Surrogate-model predictions for materials that may not exist:

crystal & space group & case & theory & remark & result \\
\hline
Pm-3m YPd3(111) on P2/c GdTaO4(010) & - & - & ML-r2SCAN+rVV10 & this method failed a lab check & work of separation 1.16 J m⁻² \\
defect chalcopyrite ZnAl$_{2}$Se$_{4}$ (001)/hexagonal MoS$_{2}$ (0001) & - & - & ML-r2SCAN+rVV10 with HSE06 band edges & - & valence band lineup (ZnAl$_{2}$Se$_{4}$ measured from MoS$_{2}$) -0.03 eV \\
junction between SiGe (Ge fraction 0.65625) and Si, (001) orientation, at the in-plane lattice constant of Si$_{0.75}$Ge$_{0.25}$ & - & - & ML-HSE06 with spin–orbit coupling & this method failed a lab check & conduction band lineup (Si measured from Si$_{0.34375}$Ge$_{0.65625}$) -0.40 eV \\
monolayer HfS2 on CoSi2(111) & - & - & ML-r2SCAN+rVV10 & - & unrelaxed work of adhesion 0.40 J m⁻² \\
CaGa$_{2}$O$_{4}$ & P2$_{1}$, monoclinic & (10$\bar{1}$) slab & an ML model of the study of adsorption in HSE06+D4 (starting from r2SCAN's structures) & - & E$_{ads}$(F) from HSE06+D4 0.78 eV \\
TlAg$_{7}$Ga$_{8}$O$_{16}$ & P$\bar{6}$, hexagonal & (11$\bar{2}$1) slab & ML-DFT-r2SCAN & - & ΔE_O* (r2SCAN) 2.44 eV \\
Co$_{3}$MnSi$_{2}$ & P6/mmm, hexagonal & (10$\bar{1}$0) slab & ML-RPBE & - & DFT-RPBE adsorption energy E$_{ads}$ of H -0.47 eV \\
Cu8As7NO28 & P21 & neutral O vacancy, O-rich & ML-DFT-r2SCAN & - & energy of formation 1.18 eV \\
VSe$_{2}$ & C2/m, monoclinic & (51$\bar{1}$) slab & ML-r2SCAN+D4 & - & work function Φ 5.51 eV \\
I4/mmm Ba2SnO4(001) on C2221 Y3TaO7(010) & - & - & ML-r2SCAN+rVV10 with HSE06 band edges & - & valence band lineup (Ba$_{2}$SnO$_{4}$ measured from Y$_{3}$TaO$_{7}$) 0.16 eV \\
NbO$_{2}$Cl & Pnma, orthorhombic & (010) slab & ML-r2SCAN+rVV10 & - & ionization energy 8.41 eV \\
amorphous H45B17C20Cu18 at 1.624 g/cm³ & - & - & ML-r2SCAN+rVV10 & a learned potential made the glass & Young's modulus 62 GPa \\